Approximate values: calculated results with some random noise added.

Q: What is the approximate HSE06 segregation energy relative to bulk silicon for Si0.75Ge0.25 on (001) Si with Tl substitution for either Ge or Si at the interface (areal density 1.69 × 10¹⁴ cm⁻²) (remark: the alloy is an ordered stand-in)? A: -0.2 eV.
What does approximate r2SCAN+rVV10 with HSE06 band edges give for the barrier height Φ_Bp of the Al(100) (Fm-3m)/TeO2(100) (P41212) interface (remark: this method failed a lab check: a barrier's change between two metals on one substrate)? about 2.99 eV.
Property: E_bind (isolated defects minus complex) for neutral defects; system: N on O's site next to a vacancy of O in HfZrO4 (Pc, an ordered alloy) (remark: a level of N_O–v_O may be missing); approximate HSE06 value: 2.4 eV.
Turning to diffusion of Al-site Mg via Al vacancies in AlN (charge state -4) (remark: The guest and the vacancy have formal charges of one sign, so they may repel, and be kept together only by the definition), the approximate r2SCAN migration energy in the (0 0 1) plane amounts to about 2.47 eV.
Within approximate r2SCAN, the segregation free energy at grain boundaries (ΔF_seg) for Cr dissolved in Ni at 650 K comes to about 0.0 eV.
In the case of a defect pair of S on the O site and S on the O site in monoclinic HfO2 (remark: a level of S_O–S_O may be missing), the E_bind (isolated defects minus complex) for (S_O-S_O)′ from S_O′ + S_O^× from approximate HSE06 is about 0.1 eV.
